Predictions of a model fitted to DFT for possibly hypothetical materials (not calculations).

| Compound | Symmetry | Case | Functional | Remark | Result |
|---|---|---|---|---|---|
| P42/mnm IrO2(110) on Pna21 ZnCl2(110) | - | - | ML-r2SCAN+rVV10 with HSE06 band edges | this method failed a lab check | electron barrier 2.8 eV |
| KFeMoO5 | Pnna | Mo vacancy, in the growth that favours it most | ML-r2SCAN with HSE06 band edges | further charges may be stable | formation energy with Fermi level in mid gap 5.7 eV |
| Al4SiSnTe2 | I-42m, No. 121 | - | ML-r2SCAN+rVV10 | - | bulk modulus 55 GPa |
| scandium(III) telluride | C2/m, No. 12 | - | ML-r2SCAN+rVV10 | - | mean lattice thermal conductivity with one isotope of each element at 300 K by the Boltzmann equation in r2SCAN 3 W/(m K) |
| Hf6O20Pb3Si | P2/c, No. 13 | - | ML-HSE06 hybrid DFT | - | predicted band gap 3.0 eV |
| AsNaTe | R-3, No. 148 | Ni-for-Na substitution (Ni(Na)) | ML-DD-RSH-CAM | further charges may be stable | transition level above valence band (0/-1) 1.9 eV |
| gallium(III) nitride | P6_3mc, No. 186 | Ni-for-Ga substitution (Ni(Ga)) | ML-HSE06 hybrid DFT | further charges may be stable | transition level above valence band (+1/0) 0.1 eV |
| CdO6TeW | I4_1/acd, No. 142 | N-for-O substitution (N(O)) | ML-HSE06 hybrid DFT | further charges may be stable | transition level above valence band (+1/0) 1.3 eV |
| amorphous SiO2/HfO2 gate stack with 75% Be–25% Ce oxide dipole layer | - | - | ML-r2SCAN meta-GGA | a learned potential made the glass; this method failed a lab check; the HfO2 is largely crystalline | threshold shift -0.15 V |
| O12Os2Sc5 | C2/m, No. 12 | 300 K | ML-r2SCAN+U | - | isotopically pure lattice thermal conductivity 11 W/(m K) |
| single-layer α-In2Se3 (octahedral In down) in contact with WSi2(110) | - | - | ML-r2SCAN+rVV10 with HSE06 band edges | this method failed a lab check | electron barrier -0.5 eV |
| C6Mn20W3 | Fm-3m, No. 225 | (1 1 0)-oriented surface | ML-r2SCAN meta-GGA | - | surface energy 2.2 J/m² |
| CaGeN2(110) [I-42d]/CaIn2P2(0001) [P6_3/mmc] junction | - | - | ML-r2SCAN+rVV10 | this method failed a lab check | work of separation 1.6 J/m² |
| HfSe3(101) [P2_1/m]/YPd3(110) [Pm-3m] junction | - | - | ML-r2SCAN+rVV10 | this method failed a lab check | work of separation 2.0 J/m² |
| amorphous SiO2/HfO2 gate stack with 75% Sc–25% W oxide dipole layer | - | - | ML-r2SCAN meta-GGA | a learned potential made the glass; this method failed a lab check; the HfO2 is largely crystalline | threshold shift -0.12 V |
| Ag2SSe3SrTe | Cmc2_1, No. 36 | - | ML-r2SCAN+rVV10 | - | hole mass 0.6 m_e |